Surrogate-model predictions

I4/mmm SrGa4(103) on P63/mmc BN(0001) / ML-r2SCAN+rVV10 (remark: this method failed a lab check: work of separation) / work of separation 0.27 J/m²
L12 ThRh<sub>3</sub>(111)/trigonal HfS<sub>2</sub>(0001) / ML-r2SCAN+rVV10 (remark: this method failed a lab check: work of separation) / work of separation 1.34 J/m²
Sc(0001) deposited on CuAl2-type W<sub>2</sub>B(101) / ML-r2SCAN+rVV10 (remark: this method has passed no lab check, and failed one on pairs that react) / work of separation 4.54 J/m²
cubic TiW(100) [bcc (100)]/NaCl-type ThGe(100) / ML-r2SCAN+rVV10 / work of separation 3.37 J/m²